{"compound": "Ba2ZrO4", "space_group": "Pbam", "system": "(111) surface", "method": "ML-r2SCAN", "ionization energy [eV]": 3.8}
{"compound": "IrKCs2H6", "space_group": "P-3m1, no. 164", "method": "ML-r2SCAN", "hole mass [m_e]": 37}
{"compound": "CuB31N32", "space_group": "Imm2, no. 44", "method": "ML-HSE06", "predicted band gap [eV]": 1.8}
{"compound": "a-Al0.6B0.4O1.5/Si3Ge interface", "method": "ML-r²SCAN with hybrid band edges", "remark": "a learned potential made the glass; this method failed a lab check", "electron barrier [eV]": 2.5}
{"compound": "(100) Li2SiO3 surface", "space_group": "Cmc21, no. 36", "method": "ML-r2SCAN", "ionization energy [eV]": 6.3}
{"compound": "AlCd3", "space_group": "P63/mmc, no. 194", "system": "neutral point defect v_Al, Al-rich", "method": "ML-r2SCAN", "defect formation energy [eV]": 0.0}
{"compound": "GeTe", "space_group": "R3m, no. 160", "system": "point defect Br_Te, growth conditions giving the lowest defect formation energy", "method": "ML-r²SCAN+rVV10 with HSE06 band edges", "remark": "further charges may be stable", "formation energy with Fermi level in mid gap [eV]": 1.1}
{"compound": "Pd5Ba", "space_group": "P6/mmm, no. 191", "system": "neutral point defect v_Ba, Ba-rich", "method": "ML-r2SCAN", "defect formation energy [eV]": 5.1}
{"compound": "(01-12) Cr3NiNa3S8 surface", "space_group": "R-3m, no. 166", "method": "ML-r2SCAN", "ionization energy [eV]": 5.2}
{"compound": "IrCo35ScY11B24", "space_group": "Cm, no. 8", "method": "ML-r2SCAN", "bulk modulus [GPa]": 202}
{"compound": "TeBrO3F5", "space_group": "Pbcn, no. 60", "method": "ML-r²SCAN+rVV10", "hole mass [m_e]": 8}
{"compound": "Ta4C3SiF", "space_group": "R3m", "method": "ML-r2SCAN", "predicted band gap [eV]": 0.0}
{"compound": "NiMn25S24", "space_group": "Immm, no. 71", "system": "neutral point defect v_S, S-rich", "method": "ML-r2SCAN", "defect formation energy [eV]": 3.2}
{"compound": "(100) Co3Ge4Si3 surface", "space_group": "Im-3m, no. 229", "method": "ML-r2SCAN", "work function [eV]": 4.7}
{"compound": "NiBi2/boron phosphide (110) metal-semiconductor junction", "method": "ML-r2SCAN", "interface energy [J/m²]": 1.4}
{"compound": "gold(001) deposited on CrB-type vanadium monoboride (111)", "method": "ML-r²SCAN+rVV10", "remark": "this method failed a lab check", "work of separation [J/m²]": 3.0}
{"compound": "RhAs on InP(001)", "method": "ML-r2SCAN", "interface energy [J/m²]": 0.6}
{"compound": "(201) V3Ge5Sb surface", "space_group": "C2, no. 5", "method": "ML-r²SCAN+rVV10", "surface energy [J/m2]": 1.3}
{"compound": "amorphous Ga29Sb19Fe52", "method": "ML-r²SCAN+rVV10", "remark": "a learned potential made the glass", "Young's modulus [GPa]": 85}
{"compound": "AlAs/ZnTe on GaAs(001)", "method": "ML-HSE06 + SOC", "remark": "this method failed a lab check", "hole barrier from the first layer into the second [eV]": -0.9}
{"compound": "Zn3K4F10", "space_group": "I4/mmm, no. 139", "system": "point defect v_F", "method": "ML-HSE06", "remark": "further charges may be stable", "transition level above valence band (0/-1) [eV]": 5.5}
{"compound": "AgRh2La2", "space_group": "P4/mbm, no. 127", "method": "ML-PBEsol + SOC", "phonon-limited resistivity at 300 K [μΩ cm]": 69}
{"compound": "palladium(110) contact on ScAlN2(010) [wurtzite (10-10)]", "method": "ML-r²SCAN+rVV10 with HSE06 band edges", "remark": "this method failed a lab check", "electron barrier [eV]": 2.8}
{"compound": "NbCu3Te4", "space_group": "P-43m, no. 215", "system": "temperature: 300", "method": "ML-r2SCAN", "mean lattice thermal conductivity with one isotope of each element at 300 K by the Boltzmann equation in r2SCAN [W/(m K)]": 5}
{"compound": "a-Si8Te29Se63", "method": "ML-r²SCAN+rVV10", "remark": "a learned potential made the glass", "formation energy [eV/atom]": 0.0}
{"compound": "Li9Ag3As12PdO38", "space_group": "P-1", "method": "ML-r²SCAN+rVV10", "mean electron mass [m_e]": 5}
{"compound": "Fm-3m HfC(100) on I-42d SiO2(100), fit 4", "method": "ML-r²SCAN+rVV10", "remark": "this method failed a lab check", "work of separation [J/m²]": 1.9}
{"compound": "(331) half-Heusler SnIrMn surface", "method": "ML-r2SCAN", "work function [eV]": 4.3}
{"compound": "(0001) Na2La2CuB3O9 surface", "space_group": "P3m1, no. 156", "method": "ML-r2SCAN", "ionization energy [eV]": 3.0}
{"compound": "amorphous SiO2/HfO2 with an oxide layer of 50% Tb and 50% W", "method": "ML-r2SCAN", "remark": "a learned potential made the glass; this method failed a lab check; the HfO2 is largely crystalline", "threshold shift [V]": -0.23}
{"compound": "Cr2CdTe2", "space_group": "Cmme, no. 67", "method": "ML-HSE06", "predicted band gap [eV]": 0.0}
{"compound": "(001) FeSr2O4 surface", "space_group": "P21/c, no. 14", "system": "from the bulk band edges", "method": "ML-HSE06", "ionization energy [eV]": 4.7}